{"formula": "MgCo2O4", "sg": "Imma", "xc": "ML-r²SCAN", "highest polar LO phonon frequency [cm⁻¹]": 743}
{"formula": "monoclinic Ca3Al2Sb4(001) slab", "sg": "C2/c, #15", "case": "from the bulk band edges", "xc": "ML-HSE", "EA [eV]": 2.83}
{"formula": "KTlO2", "sg": "R-3m", "xc": "ML-r2SCAN shifted to the HSE06 gap", "predicted blueshift of the absorption onset from the bandgap [eV]": 0.511}
{"formula": "orthorhombic Ba2YInTe5", "sg": "Cmc21, #36", "xc": "ML-r2SCAN+rVV10 shifted to the HSE06 gap", "α_direct at λ = 589 nm [per μm]": 5.0}
{"formula": "rhombohedral TbZnPO", "sg": "R-3m, #166", "case": "interstitial Na (Na(i))", "xc": "ML-r2SCAN, against HSE06's band edges", "remark": "4f levels left out", "depth ΔE of the deepest defect level from the closer of Ec and Ev [eV]": 0.286}
{"formula": "orthorhombic SrAu2SnS4", "sg": "C2221, #20", "xc": "ML-r²SCAN", "Young's modulus (Y) [GPa]": 31.9}
{"formula": "hexagonal Sr2AgBaP2", "sg": "P-6m2, #187", "xc": "ML-r²SCAN", "universal anisotropy index A^U": 0.179}
{"formula": "tetragonal Ge2N2F", "sg": "I4/mmm, #139", "xc": "ML-r²SCAN", "average speed of sound [km/s]": 4.16}
{"formula": "Ca3Cu2Al2P4", "sg": "P-3m1", "case": "Co on Cu's site, in the growth that favours it most", "xc": "ML-r2SCAN with HSE06 band edges", "remark": "further charges may be stable", "E_f(q = 0, EF = E_VBM) [eV]": 0.60}
{"formula": "rhombohedral BaCo2GeO6", "sg": "R-3c, #167", "xc": "ML-r2SCAN+U", "average speed of sound [km/s]": 3.54}
{"formula": "Sr6Si2SeO", "sg": "P-1", "case": "at 300 K", "xc": "ML-r²SCAN", "lattice component of thermal conductivity (κl) [W/(m·K)]": 1.12}
{"formula": "monoclinic Ba3Sr2Pt2", "sg": "C2/m, #12", "xc": "ML-r²SCAN", "ε2^inter(3 eV)": 4.69}
{"formula": "tetragonal Ba4Ca2Ti2Mn3N11", "sg": "P4/mmm, #123", "xc": "ML-r²SCAN", "imaginary dielectric function ε2(633 nm)": 4.6}
{"formula": "trigonal Rh5Cu", "sg": "P-3m1, #164", "xc": "ML-r²SCAN", "intensity reflection coefficient at 450 nm [%]": 76.2}
{"formula": "cubic Li2S", "sg": "Fm-3m, #225", "xc": "ML-r2SCAN shifted to the HSE06 gap", "predicted blueshift of the absorption onset from the bandgap [eV]": 1.030}
{"formula": "tetragonal Ti4IrV", "sg": "I422, #97", "xc": "ML-r²SCAN", "intensity reflection coefficient at 550 nm [%]": 55.2}
{"formula": "rhombohedral BaSr3Si8Te5Se15", "sg": "R3c, #161", "case": "300 K", "xc": "ML-r2SCAN+rVV10", "volumetric heat capacity at constant volume [MJ/(m³ K)]": 1.25}
{"formula": "monoclinic Fr6HBr2Cl3", "sg": "P21, #4", "xc": "ML-r²SCAN", "r2SCAN band gap without spin-orbit coupling [eV]": 3.40}
{"formula": "tetragonal YbMnIn5", "sg": "P4/mmm, #123", "xc": "ML-r²SCAN", "electrical resistivity times electron mean free path (ρ·λ) for transport along the best axis [×10⁻¹⁶ Ω m²]": 17.2}
{"formula": "tetragonal Ca2Pt4AgAu3", "sg": "P-4m2, #115", "xc": "ML-r²SCAN", "400–700 nm absorption cross section per volume of a sphere in water in the small-particle limit [μm²/μm³]": 18.6}
{"formula": "monoclinic Sr2TlNbO6", "sg": "P21/c, #14", "xc": "ML-HSE", "birefringence": 0.016}
{"formula": "BaY5Zn6", "sg": "Cmmm", "xc": "ML-r²SCAN", "intensity reflection coefficient at 450 nm [%]": 50.7}
{"formula": "orthorhombic Sr3PtN", "sg": "Pmm2, #25", "xc": "ML-r²SCAN", "electrical resistivity times electron mean free path (ρ·λ) for transport along the best axis [×10⁻¹⁶ Ω m²]": 23.9}
{"formula": "orthorhombic Sc4Ga4Te10SeS", "sg": "Pmmn, #59", "xc": "ML-r2SCAN+SOC", "magnitude of the conduction-band spin splitting [meV]": 0.0}